Neither calculated nor measured, every value below is a machine-learned model's estimate of what the named method would find. Some random noise has been added.

ML-estimated DFT-r2SCAN work of adhesion (energy per area to part the interface into relaxed surfaces, leaving the impurity where the energy is lower) for the Ni(111)/SnO$_{2}$(100) interface with 9.1 carbon atoms per square nanometre (remark: not checked against measurements): 0.96 J/m2.
ML-estimated DFT-r2SCAN predicts the work of adhesion (energy per area to part the interface into relaxed surfaces, leaving the impurity where the energy is lower) for an overlayer of TiAl(101) on BeAl$_{2}$O$_{4}$(101) with carbon at a coverage of 0.56 ML at the buried interface (remark: not checked against measurements) to be 1.1 J/m2.
Evaluating the work of separation (relaxed separated slabs minus the joined interface, per unit area, with the impurity on its preferred side) for Rh(111) on Si-ended La$_{2}$SiO$_{5}$(010) with fluorine impurities at 1.3e15 cm⁻² between them (remark: this method failed a lab check: a work of adhesion's change between two substrates) with ML-estimated r²SCAN+rVV10 gives 1.4 J/m2.
Going by ML-estimated DFT-r2SCAN, the relaxed adhesion energy (work per area to split the interface, minimized over which surface keeps the impurity) for the Rh(111)/Ti-ended Ti$_{3}$SiC$_{2}$(0001) interface after the addition of 1.8e14 zirconium atoms per square centimetre (remark: not checked against measurements) should be 4.5 J/m2.
Within the ML-estimated DFT-r2SCAN approximation, the relaxed work of separation (impurity left on the energetically preferred surface) for the Al(111)/MoSi$_{2}$(101) boundary decorated with nitrogen at 2.5 atoms per nm² (remark: not checked against measurements) takes the value 2.0 J/m2.
For reference, the ML-estimated r²SCAN+rVV10 relaxed interfacial work of separation for Si-ended La$_{2}$SiO$_{5}$(010) covered first with 8.1e14 atoms/cm² of oxygen and then with CuAu(101) (remark: this method failed a lab check: a work of adhesion's change between two substrates) is 1.28 J/m2.
For a system consisting of the Ni(111)/Hf-ended SrHfO$_{3}$(010) junction incorporating a sheet density of 1.3e15 carbon atoms per cm² (remark: this method failed a lab check: a work of adhesion's change between two substrates), the ML-estimated r²SCAN+rVV10 relaxed interfacial work of separation is about 0.91 J/m2.
This section concerns VSi-ended V$_{3}$Si(001) covered first with 9.2 phosphorus atoms per square nanometre and then with NiAl(110) (remark: not checked against measurements), whose relaxed film-substrate work of separation in ML-estimated DFT-r2SCAN is about 1.4 J/m2.
Method: ML-estimated DFT-r2SCAN; property: relaxed interfacial work of separation; structure: Zn(0001)/C49-structured TiSi$_{2}$(001) with fluorine at an areal density of 8.4 nm^-2 between film and substrate (remark: not checked against measurements); value: 0.2 J/m2.
Q: What is the ML-estimated r²SCAN+rVV10 work of separation for Al$_{3}$Sc(111) in contact with IrO$_{2}$(100) across an interface containing a sheet density of 1.1e15 hydrogen atoms per cm² (remark: this method has passed no lab check, and failed one on pairs that react)? A: about 4.84 J/m2.
In the ML-estimated DFT-r2SCAN description of the La(001)/Hf-ended SrHfO$_{3}$(101) junction incorporating 2.00 ML of sulfur (remark: not checked against measurements), the relaxed film-substrate work of separation is about 0.47 J/m2.
